ML-DFT-r2SCAN gives TmHf4Al6Co5(112) surface (I422) a work function Φ of 3.89 eV. ML-RPBE predicts that Mg5GaSn(110) surface (C2/m) has a RPBE adsorption energy of C of 3.18 eV. ML-r2SCAN with HSE06's shift gives amorphous Hf74Pd14Ni12 oxynitride with 50% N (remark: a learned potential made the glass; this method failed a lab check) an estimated Tauc gap of 2.91 eV. ML-DD-RSH-CAM predicts that an Al dopant on a Mg site (Al_Mg) in MgSc2S4 (Cmmm) (remark: further charges may be stable) has an E(+/0) - E_VBM of 2.44 eV. ML-r2SCANh predicts that Au7Cu8GaP16S32 (Cm) has an E_form of -0.30 eV per atom. ML-DFT-r2SCAN gives CrVO4(001) surface (C2/m) (from the bulk band edges) an E_vac − E_VBM of 6.81 eV. ML-DFT-r2SCAN gives PdAu3Al2 (C2/m) an E_form of -0.43 eV per atom. ML-r2SCAN+rVV10 predicts that C22H16N2O12 (P-1) has a K_0 of 18.2 GPa.